Surrogate-model predictions for materials that may not exist (not first-principles results):

Q: What does ML-HSE06+SOC give for GaP/In0.0625Al0.9375As0.0625P0.9375 on AlSb(001) (remark: this method failed a lab check)?
A: The hole barrier from GaP into In0.0625Al0.9375As0.0625P0.9375 is 0.48 eV.

Task: estimate the ML-HSE06+SOC result for the interface of GaSb with Zn0.3125Cd0.375Mg0.3125S0.6875Se0.3125 grown on InP(001) (remark: this method failed a lab check).
Answer: hole barrier from GaSb into Zn0.3125Cd0.375Mg0.3125S0.6875Se0.3125 2.19 eV

Task: estimate the ML-HSE06+SOC result for the interface of SiGe (Ge content 43.75%) with InGaP (In content 50%) grown on Si(110) (remark: this method failed a lab check).
Answer: hole barrier from Si0.5625Ge0.4375 into In0.5Ga0.5P 0.39 eV

Task: estimate the ML-HSE06+SOC result for the interface of Sn with SiGe (Ge content 25%) grown on GaAs(001) (remark: this method failed a lab check).
Answer: hole barrier from Sn into Si0.75Ge0.25 0.62 eV